Rough figures, taken from calculations and perturbed at random.

Estimated valence band lineup (SnS2 measured from Lu2Si2O7) for the SnS2(0001)/Lu2Si2O7(010) heterojunction (approximate r2SCAN+rVV10 with HSE06 band edges): about -0.79 eV.
Within approximate HSE06 with spin–orbit coupling, the valence band lineup (In0.25Ga0.75N measured from Al0.75Ga0.25N) for the interface of InGaN (25% In) with AlGaN (75% Al) grown on GaN(0001) (remark: this method failed a lab check: barrier for holes) comes to about 0.65 eV.
For a film of Li3P(0001) on CaF2(111), approximate r2SCAN+rVV10 gives the ideal work of separation (W_sep) as about 0.26 J m⁻².
For the V_P–V_Ga complex in GaP, approximate DFT-HSE06 gives the metastable (0/1−) defect level below the bottom of the conduction band as about 1.50 eV.
For a system consisting of the N_O–Hf_Al complex in rhombohedral perovskite LaAlO3, the approximate DFT-HSE06 binding energy (energy cost of separating the pair) for neutral pair from neutral constituents is 3.7 eV.
Within approximate DFT-r2SCAN, the highest solute-jump saddle-point energy Esp for the Sn–vacancy pair moving on the Ga sublattice in GaAs (2- charge state) comes to about 2.08 eV.
In the approximate DFT-r2SCAN description of Ti migration by the interstitial mechanism in Y3Al5O12 (Ia-3d, garnet, charge +2, unpaired electrons: 2), the barrier to long-range migration in three dimensions is 1.2 eV.
Q: What is the approximate DFT-r2SCAN upper limit on E_mig for 3D diffusion for migration of the B interstitial in ordered zinc-blende In0.5Ga0.5As (1+ charge state)? A: about 1.34 eV.
Method: approximate r2SCAN+rVV10; property: ideal work of separation (W_sep); structure: a film of LiGa(110) on CaTiO3(100) (remark: this method failed a lab check: work of separation); value: 0.8 J m⁻².
Approximate r2SCAN+rVV10 with HSE06 band edges puts the conduction band lineup (ZrNI measured from BiTeI) for the 2D heterostructure ZrNI/BiTeI at 1.49 eV.
The E(Al site, 1st atomic layer of AlAs) − E(main interface site) obtained with approximate DFT-r2SCAN for Mn in place of Al or Ga at the interface of AlAs on GaAs(001) (1.56×10¹⁴ per cm²) is about 0.05 eV.
For In in place of Ge or Si at the interface of Si0.5Ge0.5 on Ge(001) (1.55×10¹⁴ per cm²) (remark: the alloy is an ordered stand-in), the interfacial segregation energy relative to bulk Si0.5Ge0.5 at the approximate DFT-HSE06 level of theory is about -0.24 eV.
For the n-type barrier height for the hexagonal NbN(10-10)/rhombohedral CuAlO2(01-12) contact (remark: this method failed a lab check: a barrier's change between two metals on one substrate), the approximate r2SCAN+rVV10 with HSE06 band edges value is 2.59 eV.
Method: approximate r2SCAN+rVV10 with HSE06 band edges; property: conduction band lineup (CF measured from MgBr2); structure: the 2D heterostructure CF/MgBr2; value: -2.1 eV.
In the case of ZrMo2/4H-SiC(000-1) (remark: this method failed its lab check), the n-type barrier height from approximate r2SCAN with HSE06 band edges is 1.55 eV.
